Task: estimate the ML-DFT-r2SCAN result for the (100) surface of CrN [Fm-3c].
Answer: E_surf 1.56 J/m^2

Q: What does ML-DFT-r2SCAN give for a (011)-oriented surface of F28Ga4NiRb8Zn3 [Cmc21]?
A: The E_surf is 0.41 J/m^2.

Q: What does ML-DFT-r2SCAN give for a (110)-oriented surface of AgMnRh2 [Fm-3m]?
A: The E_surf is 1.73 J/m^2.

Task: estimate the ML-DFT-r2SCAN result for a (001)-oriented surface of ordered ZrGe0.125Si0.875 [P-1].
Answer: E_surf 1.83 J/m^2